Rough figures, taken from calculations and perturbed at random

{"compound": "α-Al2O3", "system": "nitrogen atom occupying an oxygen site beside gallium on the aluminum site", "method": "approximate HSE06", "remark": "Ga_Al–N_O(+4) may not be converged; N_O(+4) may not be converged", "binding energy (positive if they attract) (Fermi level at the valence band's top) [eV]": -0.06}
{"compound": "HfO2", "space_group": "Pca21", "system": "mobile interstitial Ni carrying total charge +2, polar orthorhombic, unpaired electrons: 2", "method": "approximate r2SCAN", "migration barrier (along [0 0 1]) [eV]": 2.52}
{"compound": "monoclinic ZrO2", "system": "single Nb atom replacing Zr adjacent to one Sc atom in place of a host Zr atom", "method": "approximate HSE06", "depth of the -1/-2 level below the CBM [eV]": 0.84}
{"compound": "alpha-quartz SiO2", "system": "Al at a Si site next to an extra, interstitial Li atom", "method": "approximate HSE06", "binding energy of the complex formed via Al_Si(-1) + Li_i(+1) → Al_Si–Li_i(0) [eV]": 1.26}
{"compound": "4H-SiC", "system": "interstitial C next to a single P atom replacing Si", "method": "approximate HSE06", "transition level above valence band (+1/0) [eV]": 1.42}
{"compound": "HfZrO4", "space_group": "Pc", "system": "Al replacing a Zr atom paired with F substituting for O, an ordered alloy", "method": "approximate HSE06", "binding energy (positive if they attract) (between neutral defects) [eV]": 4.78}
{"compound": "CaF2", "space_group": "Fm-3m", "system": "interstitially diffusing H with charge -1, fluorite-type", "method": "approximate r2SCAN", "diffusion barrier (in all three dimensions) [eV]": 0.91}
{"compound": "2H-WS2", "space_group": "P63/mmc", "system": "1NN complex of substitutional N on the S site with the Mo_W substitutional defect", "method": "approximate HSE06", "binding energy evaluated at the valence band's top [eV]": -0.28}
{"compound": "Sc2O3", "space_group": "Ia-3", "system": "Sb in interstitial configuration carrying total charge +5, bixbyite", "method": "approximate r2SCAN", "remark": "r2SCAN's barrier changed by +0.54 eV from the smaller supercell to the larger, so it may not be converged in the cell's size", "migration energy (in all three dimensions) [eV]": 3.3}
{"compound": "hexagonal BN", "system": "O-on-N substitution paired with the O-on-N substitution at nearest-neighbour distance", "method": "approximate HSE06", "equilibrium binding energy at mid-gap [eV]": -0.98}
{"compound": "diamond cubic Si", "space_group": "Fd-3m", "system": "Sb replacing a Si atom paired with a Sb atom occupying a Si site", "method": "approximate HSE06", "ε(+1/0) above the valence band maximum [eV]": 1.18}
{"compound": "NiSi", "system": "Ni-site Mg with an adjacent Ni vacancy, orthorhombic", "method": "approximate r2SCAN", "remark": "2 of the search's elastic bands or relaxations gave no result, which could hide a lower path", "activation energy for migration (along [0 1 0]) [eV]": 2.84}